crystal  space group  system  method  remark  result
LiHfF6  P-1  -  ML-r2SCAN+U  -  estimated band gap 2.12 eV
C2HK5N4  P4/ncc  (101) surface, from the bulk band edges  ML-r2SCAN  -  ionization energy 3.20 eV
Fe(110) in contact with β-silicon nitride-structured Si3N4(10−10)  -  -  ML-r2SCAN+rVV10  this method failed a lab check  work of separation 3.03 J/m²
Cr(110) in contact with La2SiO5(100)  -  -  ML-r2SCAN+rVV10 with HSE06 band edges  -  electron barrier 2.02 eV
Li2CdGeTe2N2  Fmm2  C on Te's site  ML-DD-RSH-CAM  further charges may be stable  transition level above valence band (0/-1) 0.82 eV
In2TlKTeSe3  P21, #4  -  ML-r2SCAN+rVV10  -  estimated band gap 1.90 eV
tin  I41/amd, #141  dilute Ta impurity  ML-r2SCAN  -  heat of solution from its element 2.21 eV
(011) cesium bromate surface  P21/m, #11  -  ML-r2SCAN  -  surface energy 0.14 J/m2
AlAu3Hf  Pm-3m, #221  -  ML-r2SCAN  -  energy of formation -0.36 eV/atom
Al0.5Ti0.5O1.5N0.17/Ga2AsSb  -  -  ML-r2SCAN with hybrid band edges  a learned potential made the glass; this method failed a lab check  electron barrier 1.35 eV
nickel  -  dilute Au impurity  ML-r2SCAN  -  heat of solution from its element 0.87 eV
(101) Pt4Ti3Sb4 surface  I-42m, #121  from the bulk band edges  ML-HSE06  -  ionization energy 4.81 eV
Al2O3 with a Ru3Ca overlayer, with 7 O/nm² at the interface  -  -  ML-r2SCAN  a learned potential made the glass  unrelaxed work of separation 2.36 J/m²
gamma-Rh2SrAs2  -  neutral Sr monovacancy (VSr), under strontium-rich conditions  ML-r2SCAN  -  defect formation energy 2.57 eV
cubic ErSb(100)/tetragonal LuPO4(110)  -  -  ML-r2SCAN+rVV10 with HSE06 band edges  this method failed a lab check; 4f levels left out  electron barrier 2.69 eV
ScOsPt  Pnma  (100) surface  ML-r2SCAN  -  surface energy 1.95 J/m2